Calculated results with some random noise added

approximate DFT-HSE06 gives V_P-mediated N_P diffusion in zinc-blende gallium phosphide (singly positive) (remark: At the lowest form or the saddle a carrier is only weakly bound, and spreads over much of the supercell) an E_mig for 3D diffusion of 2.42 eV.
approximate DFT-r2SCAN predicts that V_C-mediated B_C diffusion in diamond-cubic carbon (singly negative, unpaired electrons: 2) has an E_mig for 3D diffusion of 4.34 eV.
approximate DFT-r2SCAN gives interstitial carbon diffusion in zircon-type ZrSiO4 (net charge +4) a barrier to migration in the [0 0 1] direction of 2.16 eV.
approximate DFT-HSE06 predicts that Ar migration by the interstitial mechanism in SnO2 (P42/mnm) (rutile, charge 0) has a barrier to migration in the [0 0 1] direction of 0.03 eV.